Estimated by a model fitted to DFT

LiPd(10-11) (P-6m2) on a TaC(100) (Fm-3m) substrate by surrogate r²SCAN+rVV10 -> ideal work of separation 1.98 J/m2
K(110) (Im-3m) on an Y2C(10-14) (R-3m) substrate by surrogate r²SCAN+rVV10 -> ideal work of separation 0.5 J/m2
Ac(100) (Fm-3m) on a Cr2AlC(0001) (P6_3/mmc) substrate by surrogate r²SCAN+rVV10 -> ideal work of separation 2.7 J/m2
F-43m BeSe(110) on P-31m BaSb2O6(10-12) by surrogate r²SCAN+rVV10 -> ideal work of separation 1.05 J/m2